{"compound": "triclinic K2EuYO4", "space_group": "P-1", "method": "ML-r2SCAN+rVV10", "mean electron mass [electron masses]": 13.1}
{"compound": "orthorhombic Np4BeGa2Ge6Te8", "space_group": "P21212", "method": "ML-DFT-r2SCAN", "mean electron mass [electron masses]": 1.21}
{"compound": "hexagonal LiLa3SiS7", "space_group": "P63", "method": "ML-DFT-r2SCAN", "mean electron mass [electron masses]": 1.03}
{"compound": "monoclinic Cr12H15Cl2O4P", "space_group": "P21", "method": "ML-r2SCAN+rVV10", "mean electron mass [electron masses]": 8.4}
{"compound": "trigonal SrMn2S3", "space_group": "P-3m1", "method": "ML-DFT-r2SCAN", "mean electron mass [electron masses]": 1.05}
{"compound": "monoclinic Cr2Cd3AsS2Br5", "space_group": "Pm", "method": "ML-r2SCAN+rVV10", "mean electron mass [electron masses]": 1.41}
{"compound": "CaAl2In2S7", "space_group": "R3m", "method": "ML-DFT-r2SCAN", "mean electron mass [electron masses]": 0.29}
{"compound": "tetragonal Cs4AgI5", "space_group": "I4", "method": "ML-r2SCAN+rVV10", "mean electron mass [electron masses]": 0.41}
{"compound": "tetragonal Ag2BeSnSe4", "space_group": "I-42m", "method": "ML-DFT-r2SCAN", "mean electron mass [electron masses]": 0.116}
{"compound": "monoclinic AgV2O6", "space_group": "C2/c", "method": "ML-DFT-r2SCAN", "mean electron mass [electron masses]": 4.7}
{"compound": "triclinic Ag2AlAsS4", "space_group": "P1", "method": "ML-DFT-r2SCAN", "mean electron mass [electron masses]": 0.88}
{"compound": "rhombohedral Nb2SI2BrO2", "space_group": "R3", "method": "ML-r2SCAN+rVV10", "mean electron mass [electron masses]": 2.37}